These calculated values have been blurred a little, so none is exact.

In this work, the complex binding energy for Fermi level at the host's own trapped hole's level (positive if bound) for a germanium-for-yttrium substitution adjacent to the yttrium vacancy in cubic Y2O3 (remark: Ge_Y–v_Y(+2) can rearrange into a lower defect; the host may rearrange around Ge_Y–v_Y(+2); a lower state of Ge_Y–v_Y(+2) may be missing; the host may rearrange around v_Y(+2); a lower state of v_Y(+2) may be missing) at the approximate HSE06 level is 0.23 eV.
In the approximate HSE06 description of Ba on Hf's site next to S on O's site in monoclinic HfO2 (P21/c), the complex binding energy for Fermi energy at the conduction band edge (positive if bound) is about 0.54 eV.
Estimated E(solute at interface) − E(solute in bulk InP) for Ga- or In-site B at the In0.5Ga0.5As-on-InP(001) interface (sheet concentration of 1.43×10¹⁴ atoms/cm²) (approximate HSE06): -0.1 eV.
Going by approximate HSE06, the complex binding energy for Mg(Ga)′ + S(O)^× → (Mg(Ga)–S(O))′ (positive if bound) for a magnesium-for-gallium substitution adjacent to a sulfur-for-oxygen substitution in monoclinic Ga2O3 should be 0.47 eV.
The metastable (+3/+2) CTL below the CBM for a gallium antisite on the arsenic site adjacent to a magnesium-for-gallium substitution in zinc-blende GaAs, according to approximate HSE06, is about 0.95 eV.
The predicted E(solute at interface) − E(solute in bulk GaN) for the Bi-on-N substitutional defect at the interface of In0.25Ga0.75N on (0001)-oriented GaN (sheet concentration of 0.95×10¹⁴ atoms/cm²), using approximate r²SCAN, is -1.00 eV.
The approximate r²SCAN functional places the solute segregation energy ΔE_seg referenced to a bulk-like site in Si for B substituting for Ge or Si at the Ge/Si(111) heterointerface (sheet concentration of 1.95×10¹⁴ atoms/cm²) at -0.5 eV.
In the case of Si0.5Ge0.5 on Ge(001) with a substitutional Sn impurity (Ge or Si site) at the interface (sheet concentration of 1.55×10¹⁴ atoms/cm²) (remark: the alloy is an ordered stand-in), the energy at the substitutional site in the sixth Ge atomic layer relative to the main interface site from approximate r²SCAN is about 0.07 eV.
Applied to a substitutional boron impurity adjacent to a substitutional phosphorus impurity in diamond-cubic Ge, approximate HSE06 gives the complex binding energy for neutral pair from neutral constituents (positive if bound) as 1.22 eV.
When a fluorine-for-oxygen substitution adjacent to a silicon antisite on the hafnium site in HfSiO4 (I41/amd, #141) is treated with approximate HSE06, the complex binding energy for neutral pair from neutral constituents (positive if bound) is about 2.74 eV.
When a manganese-for-gallium substitution adjacent to the gallium self-interstitial in wurtzite GaN (P63mc, #186) (remark: Mn_Ga–Ga_i(+1) has rearranged away from the named sites; Mn_Ga–Ga_i(0) has rearranged away from the named sites; at or just beyond a band edge in HSE06) is treated with approximate HSE06, the donor ionization energy (+1/0) is about -0.13 eV.
The approximate r²SCAN+rVV10 unrelaxed W_sep for monolayer BiOCl on a Ni(111) electrode is about 0.34 J m⁻².
Approximate HSE06 + spin-orbit coupling puts the ΔE_c (InAs relative to In0.25Al0.5625Ga0.1875As0.3125Sb0.6875) for an In0.25Al0.5625Ga0.1875As0.3125Sb0.6875/InAs heterostructure, pseudomorphic on GaSb(110) at -0.94 eV.
Note that the approximate r²SCAN+rVV10 unrelaxed W_sep for monolayer arsenene on a Ru(0001) electrode is 1.98 J m⁻².
The table lists the approximate r²SCAN energy of the lowest-lying structure found with net charge -1 and pair distance 4.54 Å, referenced to the closest pair for a barium-for-hafnium substitution adjacent to a niobium-for-hafnium substitution in baddeleyite-type HfO2 as 0.49 eV.
Based on approximate r²SCAN, the metastable (+4/+3) CTL above the VBM for a nitrogen-for-oxygen substitution adjacent to the oxygen vacancy in rutile SnO2 is estimated at -0.4 eV.
